Machine-learning estimates, not calculations

{"compound": "tetragonal bismuth oxyfluoride (001)/anosovite-type tantalum(V) nitride (110) interface", "method": "ML-estimated r2SCAN+rVV10", "work of separation (WoS) [J m⁻²]": 0.93}
{"compound": "tetragonal titanium trialuminide (112)/cubic rubidium selenide (111) interface", "method": "ML-estimated r2SCAN+rVV10", "remark": "this method failed a lab check: work of separation", "work of separation (WoS) [J m⁻²]": 0.39}